Machine-learning estimates, not calculations

* diamond cubic Si, interstitial Co next to interstitial Cu: surrogate HSE06 reaction energy gain for Co_i(0) + Cu_i(0) → Co_i–Cu_i(0) 0.64 eV
* monoclinic ZrO2, substitutional Ge on the Zr sublattice next to a Si atom occupying a Zr site: surrogate HSE06 (remark: shallow levels aren't counted) transition level for +1/0 relative to the VBM 0.81 eV
* monoclinic HfO2, defect pair of an interstitial vanadium atom and phosphorus incorporated on the hafnium sublattice: ML-DFT-HSE06 pair binding energy (positive means attraction) for n-type limit, E_F = E_c 1.6 eV
* 4H-SiC, N interstitial in charge state -2: surrogate r2SCAN migration energy 2.17 eV
* θ-Al2O3, I substituting O and migrating via a O vacancy carrying total charge +3: ML-r2SCAN activation energy for migration 2.8 eV
* wurtzite GaN, Al on Ga's site next to Se on N's site: estimated HSE06 binding energy for E_F pinned at the conduction band's bottom -0.09 eV